Predictions of a model fitted to DFT for materials that may not exist:

Calculations on Sr3Cr2O7 (#139) with ML-r2SCAN+U yield a hole mass of 2.98 m_e.